Estimated by a model fitted to DFT

La(111) [Fm-3m] grown on ZnAl2O4(111) [Fd-3m] by ML-predicted r²SCAN+rVV10 (remark: this method failed a lab check: work of separation) → work of separation 3.32 J/m²
Pm-3m NdCd(110) on Imm2 Cu2SnTe3(010) by ML-predicted r²SCAN+rVV10 → work of separation 1.43 J/m²
NbSi2(10-10) [P6222] grown on MnIr(110) [P4/mmm] by ML-predicted r²SCAN+rVV10 → work of separation 3.92 J/m²
ScAl3(111) [Pm-3m] grown on Ta2O5(100) [C2/c] by ML-predicted r²SCAN+rVV10 (remark: this method failed a lab check: work of separation) → work of separation 1.43 J/m²
Fm-3m ThGe(100) on Fd-3m LaNi2(111) by ML-predicted r²SCAN+rVV10 → work of separation 1.99 J/m²
BaPd(010) [Cmcm] grown on Ni3Sn4(001) [C2/m] by ML-predicted r²SCAN+rVV10 → work of separation 1.25 J/m²
ZrB12(111) [Fm-3m] grown on LaMg3(111) [Fm-3m] by ML-predicted r²SCAN+rVV10 → work of separation 4.23 J/m²
Imm2 Cu2GeTe3(010) on Cmcm SnSe(010) by ML-predicted r²SCAN+rVV10 (remark: this method failed a lab check: work of separation) → work of separation 0.37 J/m²
TiC(100) [Fm-3m] grown on TaNi2(110) [I4/mmm] by ML-predicted r²SCAN+rVV10 → work of separation 3.44 J/m²
P4/mmm FePt(101) on Fm-3m BaO(100) by ML-predicted r²SCAN+rVV10 (remark: this method failed a lab check: work of separation) → work of separation 0.71 J/m²
YOF(0001) [R-3m] grown on CaCd2P2(10-11) [P-3m1] by ML-predicted r²SCAN+rVV10 → work of separation 0.42 J/m²
IrO2(101) [P42/mnm] grown on ScSe(100) [Fm-3m] by ML-predicted r²SCAN+rVV10 → work of separation 3.61 J/m²